Predictions of a model fitted to DFT for known or invented materials (not calculations).

We ran ML-r²SCAN on the strontium copper aluminum silicide SrCuAl2Si (I4mm, #107) and found that its stiffness coefficient c12 is 39 GPa.

We ran ML-r²SCAN+rVV10 on the magnesium aluminum indium antimonide MgAlIn2Sb5 (I4122, #98) and found that its stiffness coefficient c12 is 32 GPa.

We ran ML-r²SCAN on TaHfRuRh (F-43m) and found that its stiffness coefficient c12 is 202 GPa.

We ran ML-r²SCAN+rVV10 on Nd6P2S3Si (C2/m, #12) and found that its stiffness coefficient c12 is 30 GPa.

We ran ML-r²SCAN on the magnesium cobalt silicide Mg8Co2Si (R-3m, #166) and found that its stiffness coefficient c12 is 34 GPa.

We ran ML-r²SCAN on the Mn-Al-Fe-Ni compound Mn2Al5Fe5Ni2 (P-6m2, #187) and found that its stiffness coefficient c12 is 103 GPa.

We ran ML-r²SCAN on the Sr-Au-Zn-Ga compound Sr2Au4ZnGa3 (P-4m2, #115) and found that its stiffness coefficient c12 is 44 GPa.

We ran ML-r²SCAN+rVV10 on H2INaS (Pmma, #51) and found that its stiffness coefficient c12 is 7 GPa.